Estimates for ideal, clean interfaces

Calculations on a film of D03 Fe$_{3}$Si (111) on face-centered cubic Au (100) with ML-estimated r²SCAN+rVV10 yield a work per unit area to separate the interface into two free surfaces of 3.34 J/m².